Learned estimates of DFT results for real and hypothetical materials:

When a HfIr$_{3}$/indium phosphide (110) Schottky contact is calculated with ML-r²SCAN, the interface energy is 0.6 J/m2.
We ran ML-r²SCAN on a CuAl/diamond(100) Schottky contact and found that its interface energy is 3.9 J/m2.
When a TiGa$_{3}$/diamond(100) Schottky contact is calculated with ML-r²SCAN, the interface energy is 3.7 J/m2.
We ran ML-r²SCAN on Sb on CdZnTe2(001) and found that its interface energy is 0.6 J/m2.